{"formula": "AgPO₃ (010) surface", "sg": "#2", "case": "from the bulk band edges", "xc": "ML-r2SCAN+rVV10", "ionization potential [eV]": 6.9}
{"formula": "NiAl(110) on Sr2TiO4(001) (K2NiF4 structure)", "xc": "ML-r2SCAN+rVV10 with HSE06 band edges", "electron Schottky barrier [eV]": 0.1}
{"formula": "C2/c ZrMo2O8(001) on P4mm PbTiO3(210)", "xc": "ML-r2SCAN+rVV10", "remark": "this method failed a lab check", "interface separation energy [J/m²]": 1.2}
{"formula": "GaAs0.0625Sb0.9375/Cd0.8125Mg0.1875Se on GaSb(001)", "xc": "ML-HSE06 with spin–orbit coupling", "remark": "this method failed a lab check", "conduction band offset of Cd₀.₈₁₂₅Mg₀.₁₈₇₅Se with respect to GaAs₀.₀₆₂₅Sb₀.₉₃₇₅ [eV]": -0.4}
{"formula": "interface of β-Al₀.₇₅In₀.₂₅GaO₃ with β-AlGaO₃, (2̄01) orientation, at the in-plane lattice constant of β-Al₁.₅Ga₀.₅O₃", "xc": "an ML model of a dielectric-dependent hybrid with spin–orbit coupling", "remark": "this method failed a lab check", "conduction band offset of β-AlGaO₃ with respect to β-Al₀.₇₅In₀.₂₅GaO₃ [eV]": 0.4}
{"formula": "Nd₁₄Ta₂CS₇O₄₉", "sg": "#160", "xc": "ML-HSE06", "remark": "4f levels left out", "predicted band gap [eV]": 5.5}
{"formula": "GdMg₇Cu₂₁Ag₂", "sg": "#187", "xc": "ML-r2SCAN", "predicted band gap [eV]": 0.0}
{"formula": "lanthanum in silver at 800 K", "xc": "ML-r2SCAN", "ΔG_seg at grain boundaries [eV]": -0.9}
{"formula": "RbGdSi(CN₂)₄", "sg": "#82", "xc": "ML-r2SCAN+rVV10", "predicted band gap [eV]": 3.9}
{"formula": "B₂SbAs", "sg": "#115", "case": "Bᵢ diffusion, path: the easiest", "xc": "ML-r2SCAN+rVV10 on a learned potential's paths", "migration energy barrier [eV]": 0.6}
{"formula": "ZnAl₂Te₄", "sg": "#4", "xc": "ML-r2SCAN+rVV10", "Tr(κL)/3 of the isotopically pure material at 300 K (BTE, r2SCAN functional) [W m⁻¹ K⁻¹]": 5}
{"formula": "SmCuSi₂", "sg": "#63", "xc": "ML-r2SCAN, quasi-harmonic to first order", "r2SCAN-calculated average linear thermal expansivity at T = 300 K [ppm/K]": 12}